ML estimates for known or invented materials:

ML-r²SCAN+rVV10 run on FeTiAs in #189 finished: plasma frequency = 1.72 eV
ML-r2SCAN meta-GGA run on RhNi14Co in #8 finished: plasma frequency = 5.31 eV
ML-r2SCAN meta-GGA run on LaPt2Ge2 in P4/nmm finished: plasma frequency = 4.51 eV
ML-r2SCAN meta-GGA run on Y5TeSe5 in #12 finished: plasma frequency = 3.57 eV
ML-r2SCAN meta-GGA run on SnAl2Ag8 in #12 finished: plasma frequency = 6.56 eV
ML-r2SCAN meta-GGA run on ZrScAg4Te6Au6 in #156 finished: plasma frequency = 1.79 eV
ML-r2SCAN meta-GGA run on Y4Si4PdPt3Au6 in #139 finished: plasma frequency = 3.84 eV
ML-r2SCAN meta-GGA run on ordered SrAs0.5P0.5 in #38 finished: plasma frequency = 0.93 eV
ML-r2SCAN meta-GGA run on CuLiCl2F4 in #2 finished: plasma frequency = 2.10 eV
ML-r2SCAN meta-GGA run on MgAgCa in #12 finished: plasma frequency = 5.00 eV
ML-r2SCAN meta-GGA run on S3NiIr2Zn2Cu in #38 finished: plasma frequency = 2.29 eV
ML-r2SCAN meta-GGA run on Sn3AlZr2 in #38 finished: plasma frequency = 3.27 eV
ML-r2SCAN meta-GGA run on Ga3PtY2 in #69 finished: plasma frequency = 3.90 eV
ML-r2SCAN meta-GGA run on W11Pd8Al2Ti6 in #1 finished: plasma frequency = 2.26 eV
ML-r²SCAN, from the Fermi surface run on HfTi2Nb6Mo in R-3m finished: mean plasma frequency = 4.34 eV
ML-r2SCAN meta-GGA run on Pt2Co in #71 finished: plasma frequency = 6.30 eV
ML-r2SCAN meta-GGA run on Al18Fe7WSi4 in #146 finished: plasma frequency = 1.10 eV
ML-r2SCAN meta-GGA run on In4Ru2Mn5 in #55 finished: plasma frequency = 2.56 eV
ML-r2SCAN meta-GGA run on SnNiIn7Se in #107 finished: plasma frequency = 4.41 eV
ML-r2SCAN meta-GGA run on Zn6Ni6Sr in #71 finished: plasma frequency = 3.96 eV
ML-r2SCAN meta-GGA run on AlFe2Nd in #51 finished: plasma frequency = 3.09 eV
ML-r2SCAN meta-GGA run on Ni2SePd5 in #55 finished: plasma frequency = 2.89 eV
ML-r2SCAN meta-GGA run on AlMnRu2 in #225 finished: plasma frequency = 2.82 eV
ML-r2SCAN meta-GGA run on TbZr11Ni3Ru9 in P4/mmm finished: plasma frequency = 3.37 eV
ML-r2SCAN meta-GGA run on Zn2AuCu in #47 finished: plasma frequency = 8.75 eV
ML-r²SCAN, from the Fermi surface run on CoYC2 in #76 finished: mean plasma frequency = 0.58 eV
ML-r²SCAN+rVV10, from the Fermi surface run on Mg5Bi4Y15GeSe15 in #123 finished: mean plasma frequency = 3.28 eV
ML-r2SCAN meta-GGA run on Sr4Ag3Pt2WAu in Amm2 finished: plasma frequency = 2.76 eV
ML-r2SCAN meta-GGA run on Zr3Mn2Ge4 in C2/m finished: plasma frequency = 1.81 eV
ML-r2SCAN meta-GGA run on Ru2Co2Nb in #15 finished: plasma frequency = 2.92 eV
ML-r2SCAN meta-GGA run on Sr2Al2MoP8Rh4 in #139 finished: plasma frequency = 2.78 eV
ML-r2SCAN meta-GGA run on V3Be2Ta9Ge4 in #160 finished: plasma frequency = 1.96 eV